Machine-learning estimates, not calculations

A complex of Fe occupying one Hf site and the B_Hf substitutional defect at nearest-neighbour separation in polar orthorhombic HfO2 (Pca21) was studied in ML-HSE06 (remark: shallow levels aren't counted), where its transition level above valence band (+2/+1) equals 0.57 eV.
Within ML-predicted HSE06, Na substituting for Cu in the first coordination shell of the Ca-on-Cu substitution in Cu2O (Pn-3m) is found to have a binding energy of the pair in charge state +1 of 0.19 eV.
Within ML-estimated r2SCAN, B on Si moving with a neighbouring V_Si [+1] in Si (Fd-3m) (diamond-cubic) is found to have an energy barrier for diffusion (excluding formation) of 2.15 eV.
Within ML-estimated HSE06, Ge on Si's site next to interstitial Cu in 4H-SiC (remark: shallow levels aren't counted) is found to have a depth of the +1/-1 level below the CBM of 0.44 eV.
Within ML-predicted HSE06, La on Si's site next to Se on N's site in beta-Si3N4 is found to have a Fermi-level-dependent binding energy at mid-gap of 0.93 eV.
Within ML-estimated HSE06, the nearest-neighbour pair of an extra Li atom between lattice sites and the Cu-on-Si substitution in α-quartz SiO2 (P3221) (remark: shallow levels aren't counted) is found to have a thermodynamic +1/0 level above the valence band of 0.56 eV.
Within surrogate HSE06, the Fe interstitial paired with a single Y atom replacing Al at nearest-neighbour distance in wurtzite AlN (P63mc) is found to have a neutral-state association energy of 0.39 eV.
La on the Hf site next to a Re atom occupying a Zr site in Hf0.5Zr0.5O2 in hafnia's polar orthorhombic form, with Hf and Zr in alternate (001) planes was studied in estimated HSE06, where its defect-pair binding energy for La_Hf(-1) + Re_Zr(0) → La_Hf–Re_Zr(-1) equals 0.2 eV.
Within surrogate HSE06, a Ca_Zn substitution next to an extra, interstitial Cu atom in cubic ZnS is found to have a pair binding energy at total charge +1 of 0.24 eV.
A nearest-neighbor pair of a Zn atom at an interstitial site and substitutional Ti on the Zn sublattice in zincite (ZnO) was studied in estimated HSE06, where its Fermi-level-dependent binding energy at mid-gap equals -1.72 eV.
The interstitial Cr atom in the 0 charge state in germanium was studied in ML-r2SCAN, where its migration barrier equals 0.51 eV.
Within surrogate r2SCAN, the +2 state of interstitial Nb in In0.5Ga0.5As, with In and Ga in alternate (001) planes (the real alloy is mostly random) is found to have a diffusion barrier of 1.19 eV.
The Ca_Sc–V_Sc complex carrying total charge -4 in Sc2O3 (bixbyite) was studied in ML-r2SCAN, where its long-range migration barrier equals 2.49 eV.
A nearest-neighbor pair of cadmium replacing a gallium atom and substitutional calcium on the gallium sublattice in β-Ga2O3 was studied in ML-HSE06 (remark: shallow levels aren't counted), where its -1/-2 thermodynamic level (from VBM) equals 1.52 eV.
I on the O site paired with a H_i interstitial in hexagonal La2O3 was studied in ML-predicted HSE06 (remark: shallow levels aren't counted), where its E(+4/+2) − E_VBM equals 0.75 eV.
Within ML-estimated HSE06, Co at an interstitial site and the As_O substitutional defect on neighbouring sites in bixbyite In2O3 (Ia-3) (remark: shallow levels aren't counted) is found to have a thermodynamic charge transition level (+1/0) from the valence band of 2.31 eV.
Within estimated HSE06, C on Ga's site next to Y on Ga's site in cubic GaAs (remark: shallow levels aren't counted) is found to have a +1/0 charge-state transition energy above the VBM of 1.22 eV.
Ta migration by the vacancy mechanism in GaN (P63mc) (wurtzite, on Ga's site, paired with a vacancy of Ga, charge -1) was studied in ML-predicted r2SCAN, where its migration enthalpy equals 2.59 eV.
The nearest-neighbour configuration of the Mg-on-Al substitution and the Sn_Al substitutional defect in rhombohedral perovskite LaAlO3 was studied in ML-estimated HSE06 (remark: shallow levels aren't counted), where its transition level below conduction band (+2/+1) equals 5.22 eV.
Within ML-estimated HSE06, a single Ge atom replacing Ca paired with the P_F substitutional defect at nearest-neighbour distance in fluorite CaF2 is found to have a neutral complex dissociation energy of 3.87 eV.
Within surrogate r2SCAN, Fe on interstitial sites with charge +2 in ZrSiO4 (I41/amd) (zircon-type) is found to have an energy barrier for diffusion (excluding formation) of 0.54 eV.
Within ML-estimated HSE06, the -2 state of O_i in zinc-blende GaP is found to have a migration enthalpy of 1.8 eV.
Within ML-HSE06, C occupying one S site as a nearest neighbour of the Li-on-Mo substitution in bulk 2H-MoS2 is found to have an association energy for C_S(0) + Li_Mo(0) → C_S–Li_Mo(0) of 1.79 eV.
Mn migration by the interstitial mechanism in ZrO2 (P42/nmc) (tetragonal, charge +3) was studied in ML-predicted r2SCAN, where its long-range migration barrier equals 2.08 eV.